Estimates from a network trained on simulations:

With ML-r²SCAN, we obtain for orthorhombic Ca3YAl2 (space group No. 26) a L* (CIELAB colour) of 78.8.